Estimates, from a fitted model

For each compound: ML-estimated formation enthalpy [eV atom⁻¹]; ML-estimated room-temperature thermal conductivity [W m⁻¹ K⁻¹]; ML-estimated shear modulus [GPa]; ML-estimated Debye temperature [kelvins]
MgSb (Pbca) is -0.37 2.9 23.6 248
SrAlBr5 is -1.9 0.53 7.9 152
Ca3Mn2ZnGa6 is -0.40 12 41.0 317
TlGeBiHF9 is -2.3 0.58 13.7 206
Rb8TeP2O4 is -1.5 0.75 9.2 165
lutetium bromide (LuBr3) is -2.1 1.5 9.2 136
Rb2V9H3O22 is -2.3 1.6 27.6 369
CuCl3 (R-3) is -0.57 1.7 7.6 185